formula & symmetry & case & method & remark & result \\
\hline
In0.4375Ga0.5625As/Al0.875Ga0.125As0.1875Sb0.8125 on GaSb(110) & - & - & ML-HSE06 with spin–orbit coupling & this method failed a lab check & valence-band edge of In$_{0.4375}$Ga$_{0.5625}$As above that of Al$_{0.875}$Ga$_{0.125}$As$_{0.1875}$Sb$_{0.8125}$ -0.01 eV \\
PdSb$_3$ & R$\bar{3}$m & - & ML-r2SCAN+rVV10 & - & enthalpy of formation -0.16 eV/atom \\
HfC/AlN(0001) metal-semiconductor junction & - & - & ML-r2SCAN meta-GGA & - & interfacial energy σ 1.73 J/m2 \\
CoHfTa$_2$O$_8$ & P$\bar{3}$m1 & - & ML-HSE06, on the structure from r2SCAN+U & - & electronic contribution to the dielectric constant 3.73 \\
RbNi$_3$Se$_3$ & P6$_3$/m & (12$\bar{3}$0) facet & ML-r2SCAN+rVV10 & - & work function 4.00 eV \\
bilayer NbTe$_4$Br & - & - & ML-r2SCAN+rVV10 & this method failed a lab check & work of adhesion (W$_{ad}$) 0.293 J/m2 \\
In0.875Ga0.125As/Al0.625Ga0.375Sb on InP(110) & - & - & ML-HSE06 with spin–orbit coupling & this method failed a lab check & valence-band edge of In$_{0.875}$Ga$_{0.125}$As above that of Al$_{0.625}$Ga$_{0.375}$Sb -0.51 eV \\
Al (aluminum) & P6$_3$/mmc & Nb at infinite dilution & ML-r2SCAN meta-GGA & - & impurity solution energy relative to its pure element -1.04 eV \\